# Machine-learning estimates for possibly hypothetical materials

ML-r2SCAN predicts that GdHfO2N in Pnma, orthorhombic has a hole mass of 0.94 m_e.

ML-r2SCAN gives Ca2Ge6As6Pd7 in R3m, rhombohedral a plasma frequency of 2.83 eV.

ML-r2SCAN+rVV10 with HSE06 band edges gives ZrSiS/1L-α-In2Se3 (octahedral In down) (remark: this method failed a lab check) an electron barrier of -0.18 eV.

ML-r2SCAN predicts that amorphous Sb47S34Se19 (remark: a learned potential made the glass) has a static dielectric constant of 24.9.